Within ML-r2SCAN+rVV10 and r2SCAN, MgZn8Cd5Te10Se4 (space group P-43m) is found to have a polaronic binding energy of a hole of 19.0 meV.
MgInPSe (space group R3m) was studied in ML-r2SCAN, where its polaronic binding energy of a hole equals 28 meV.
Hg2GeSiP4 (space group I-4) was studied in ML-r2SCAN, where its polaronic binding energy of a hole equals 6.5 meV.
AgGa5Se4O4 (space group P-42m) was studied in ML-r2SCAN, where its polaronic binding energy of a hole equals 87 meV.
Within ML-r2SCAN, Ca2CdS3 (space group Fdd2) is found to have a polaronic binding energy of a hole of 105 meV.
Within ML-r2SCAN+rVV10 and r2SCAN, Bi2B3Te10 (space group Amm2) is found to have a polaronic binding energy of a hole of 9.3 meV.
Within ML-r2SCAN, Sm(OH)2Br (space group Pnma) is found to have a polaronic binding energy of a hole of 189 meV.
Ga5P3Te3 (space group Pmm2) was studied in ML-r2SCAN, where its polaronic binding energy of a hole equals 12.0 meV.
Within ML-r2SCAN, AgLuSnS4 (space group Imma) is found to have a polaronic binding energy of a hole of 37 meV.
CsK2BS3 (space group Pmmn) was studied in ML-r2SCAN+rVV10 and r2SCAN, where its polaronic binding energy of a hole equals 129 meV.
ZnGaAsS (space group R3m) was studied in ML-r2SCAN, where its polaronic binding energy of a hole equals 16.9 meV.
lithium strontium phosphate (space group P6_3) was studied in ML-r2SCAN+rVV10 and r2SCAN, where its polaronic binding energy of a hole equals 394 meV.